ML estimates for known or invented materials.

formula & symmetry & theory & phonon free energy at 1000 K [meV per atom] \\
\hline
calcium cerium thorium nitride Ca$_{2}$CeThN$_{4}$ & P2/m, no. 10 & ML-DFT-r2SCAN & -287 \\
Hf-Mg-Fe compound Hf$_{3}$MgFe$_{2}$ & P4/mmm, no. 123 & ML-DFT-r2SCAN & -398 \\